Machine-learning estimates, not calculations

compound & theory & remark & work of separation per unit area [J/m²] \\
\hline
Pm-3m Po(100) on I-4 InPS4(100) & ML-estimated r2SCAN+rVV10 & this method failed a lab check: work of separation & 0.25 \\
fcc Cu(110)/rhombohedral CsICl$_{2}$(10$\bar{1}$1) interface & ML-estimated r2SCAN+rVV10 & this method failed a lab check: work of separation & 1.63 \\
hexagonal Hf$_{5}$Ge$_{3}$(10$\bar{1}$0)/cubic ZnS(110) interface & ML-estimated r2SCAN+rVV10 & this method failed a lab check: work of separation & 2.39 \\
cubic FeNi$_{3}$(100)/hexagonal VP(10$\bar{1}$0) interface & ML-estimated r2SCAN+rVV10 & - & 3.74 \\